A fitted model's guesses for possibly hypothetical materials (not first-principles results)

When amorphous Si62Sb27Zn11 oxide is calculated with ML-r2SCAN with HSE06's shift (remark: a learned potential made the glass; this method failed a lab check), the estimated optical band gap Eg from the Tauc plot is 4.3 eV.
We ran ML-r2SCAN with HSE06's shift on amorphous Bi62Ti23Hf15 oxide (remark: a learned potential made the glass; this method failed a lab check) and found that its estimated optical band gap Eg from the Tauc plot is 3.5 eV.
When amorphous Ga–P–Te (41 at.% Ga, 26 at.% P and 33 at.% Te) is calculated with ML-r2SCAN with HSE06's shift (remark: a learned potential made the glass; this method failed a lab check), the estimated optical band gap Eg from the Tauc plot is 1.0 eV.
We ran ML-r2SCAN with HSE06's shift on amorphous NbWGaOx (Nb:W:Ga = 41:32:27) (remark: a learned potential made the glass; this method failed a lab check) and found that its estimated optical band gap Eg from the Tauc plot is 4.2 eV.
When amorphous Si-Ge-O-N (cation ratio Si:Ge = 97:3, N/(N+O) = 0.39) is calculated with ML-r2SCAN with HSE06's shift (remark: a learned potential made the glass; this method failed a lab check), the estimated optical band gap Eg from the Tauc plot is 5.0 eV.
We ran ML-r2SCAN with HSE06's shift on amorphous BMgOx (B:Mg = 55:45) (remark: a learned potential made the glass; this method failed a lab check) and found that its estimated optical band gap Eg from the Tauc plot is 6.5 eV.
We ran ML-r2SCAN with HSE06's shift on amorphous BTaOx (B:Ta = 61:39) (remark: a learned potential made the glass; this method failed a lab check) and found that its estimated optical band gap Eg from the Tauc plot is 5.0 eV.
We ran ML-r2SCAN with HSE06's shift on amorphous SiBZrOx (Si:B:Zr = 58:24:18) (remark: a learned potential made the glass; this method failed a lab check) and found that its estimated optical band gap Eg from the Tauc plot is 6.0 eV.